# ML estimates for known or invented materials (not calculations)

ML-r2SCAN+rVV10 run on Ag3Te2S(1 3 0) in Cmcm, #63 finished: electron work function = 5.31 eV